{"formula": "bilayer of SrMgSb2Se6", "xc": "ML-r2SCAN+rVV10", "remark": "this method failed a lab check", "reversible work of separation per unit interface area [J/m^2]": 0.31}
{"formula": "bilayer of AgC2Br2H2S2Cl", "xc": "ML-r2SCAN+rVV10", "remark": "this method failed a lab check", "reversible work of separation per unit interface area [J/m^2]": 0.22}